Surrogate-model predictions

According to ML-predicted r2SCAN+rVV10, hexagonal TiB2 (0001)/cubic YPt2 (111) has a work of separation of 5.27 J m⁻².

At the ML-predicted r2SCAN+rVV10 level, orthorhombic FeP2 (010)/hexagonal ZnO (10-10) shows a work of separation of 1.16 J m⁻².

At the ML-predicted r2SCAN+rVV10 level, cubic NbO (100)/tetragonal Ca4Bi2O (001) (remark: this method failed a lab check: work of separation) shows a work of separation of 1.13 J m⁻².

At the ML-predicted r2SCAN+rVV10 level, cubic NdHg (100)/TiSi2 (021) (Cmcm) shows a work of separation of 2.76 J m⁻².

At the ML-predicted r2SCAN+rVV10 level, P-3m1 MgBr2(0001) on Cmcm TlI(001) shows a work of separation of 0.19 J m⁻².

At the ML-predicted r2SCAN+rVV10 level, hexagonal NiAs (10-10)/tetragonal CuInSe2 (110) (remark: this method failed a lab check: work of separation) shows a work of separation of 0.59 J m⁻².

According to ML-predicted r2SCAN+rVV10, cubic LaS (100)/tetragonal Zr2Si (001) has a work of separation of 1.77 J m⁻².

According to ML-predicted r2SCAN+rVV10, cubic ZrC (100)/cubic KF (100) (remark: this method failed a lab check: work of separation) has a work of separation of 0.4 J m⁻².

According to ML-predicted r2SCAN+rVV10, cubic Si (100)/cubic K3AuO (100) has a work of separation of 1.3 J m⁻².

According to ML-predicted r2SCAN+rVV10, tetragonal Zr2Ni (101)/hexagonal PbI2 (0001) (remark: this method failed a lab check: work of separation) has a work of separation of 1.01 J m⁻².

At the ML-predicted r2SCAN+rVV10 level, tetragonal MnAl (001)/tetragonal LaCuOSe (101) (remark: this method failed a lab check: work of separation) shows a work of separation of 1.73 J m⁻².

According to ML-predicted r2SCAN+rVV10, P-6m2 WN(10-12) on P-6m2 TaN(10-10) has a work of separation of 3.7 J m⁻².